1. La6SbAs2Te3 (C2/m): ML-r²SCAN+rVV10 K_0 63 GPa
2. TiN(001) on CaCO3(10−14) (calcite structure): ML-r²SCAN+rVV10 with HSE06 band edges n-type SBH 2.2 eV
3. LaScO3/BaTiO3 on KNbO3(001): an ML model of a dielectric-dependent hybrid + SOC (remark: this method failed a lab check) conduction band offset of BaTiO₃ with respect to LaScO₃ -2.8 eV
4. Na₆Ra₂SrTe₆ (R3̄): ML-r²SCAN+rVV10 shear modulus μ 15 GPa
5. Ca2VN3 (Cmce): ML-r2SCAN static k value 18
6. Ag₅Al₆Y₃ (Immm): ML-HSE06 estimated band gap 0.0 eV
7. amorphous 61Al₂O₃-30.5ZrO₂-8.5Nb₂O₅ (mol%): ML-r2SCAN (remark: a learned potential made the glass) static dielectric constant 13
8. CdCl₆Cs₃K (R3̄c), K diffusion via vacancies, ion charge: 1, path: the easiest: ML-HSE06 on a learned potential's paths migration barrier 0.8 eV
9. C₁₈H₂₀N₄O₆ (P1̄): ML-r²SCAN+rVV10 formation energy per atom -0.3 eV per atom
10. BiRbSe₂ (R3̄m): ML-HSE06 ε_∞ 7.9
11. AlSe₂Y (R3): ML-r²SCAN+rVV10 shear modulus μ 35 GPa
12. Pd(001) on Ni2Si(100) (Co2Si structure): ML-r²SCAN+rVV10 (remark: this method failed a lab check) work of interfacial separation per unit area 3.8 J m⁻²
13. Co₃Pd₁₄Ru₉Sr₄Y₆ (101̄7) (R3m): ML-r2SCAN work function Φ 3.3 eV
14. BaBe₂N₂ (P3̄m1): ML-HSE06 estimated band gap 1.5 eV
15. Ag₂O₄SiZn (Pc), Ag-on-Zn antisite (Ag_Zn), at the defect's most favorable μ limit: ML-r²SCAN with HSE06 band edges (remark: further charges may be stable) E_form (E_F at midgap) 1.1 eV
16. Br₆KLi₅ (C2/m): ML-HSE06 estimated band gap 6.0 eV